Machine-learning estimates, not calculations

| Crystal | Functional | Remark | W_sep [J/m²] |
|---|---|---|---|
| LaOF(001) (P4/nmm) grown on ZrO2(001) (P42/nmc) | estimated r²SCAN+rVV10 | - | 1.9 |
| Ti2AlN(10-10) (P63/mmc) grown on TmAu(110) (Pm-3m) | estimated r²SCAN+rVV10 | - | 1.9 |
| TiGa3(101) (I4/mmm) grown on La(111) (Fm-3m) | estimated r²SCAN+rVV10 | - | 2.8 |
| NiSb2(101) (Pnnm) grown on Cr(110) (Im-3m) | estimated r²SCAN+rVV10 | - | 2.6 |
| Pnma SrNbO3(010) on Fm-3m Pb(111) | estimated r²SCAN+rVV10 | - | 1 |
| Pd3B(001) (Pnma) grown on CuBSe2(101) (I-42d) | estimated r²SCAN+rVV10 | this method failed a lab check: work of separation | 1.6 |
| Pnnm RuP2(101) on Cmce LaOS(201) | estimated r²SCAN+rVV10 | - | 1.2 |
| P4/nmm PaAs2(001) on P42/mnm V8N(110) | estimated r²SCAN+rVV10 | - | 2.8 |
| 4H SiC(10-10) grown on P(010) (Cmce) | estimated r²SCAN+rVV10 | - | 1.2 |
| R-3m Y2C(0001) on P63/mmc Lu(10-11) | estimated r²SCAN+rVV10 | - | 2.1 |
| Pbcn V2C(010) on Im-3m Li(100) | estimated r²SCAN+rVV10 | - | 2.3 |
| SnSb2Te4(0001) (R-3m) grown on Ba3As2O8(01-12) (R-3m) | estimated r²SCAN+rVV10 | - | 0.3 |